{"formula": "Ba2Y12Sn5", "sg": "#166", "case": "neutral vacancy on the tin sublattice, Sn-rich", "xc": "ML-r²SCAN", "E_form [eV]": 3.44}
{"formula": "hexagonal LaZn5 (10-10)/orthorhombic PtGeSe (010) interface", "xc": "ML-r²SCAN+rVV10", "remark": "this method failed a lab check", "ideal work of separation [J/m²]": 2.04}
{"formula": "CuHgPd2O6", "sg": "#12", "xc": "ML-HSE06, on the structure from r²SCAN+U", "high-frequency dielectric constant": 6.63}
{"formula": "Si (100) contacted by Au2Ga, with Pt segregation", "xc": "ML-r²SCAN", "interfacial energy σ [J/m²]": 0.13}